Calculated results with some random noise added

We ran approximate HSE06 on substitutional N on the O site as a nearest neighbour of a single P atom replacing Si in hafnon, HfSiO4 and found that its E(0/-2) − E_VBM is 6.41 eV.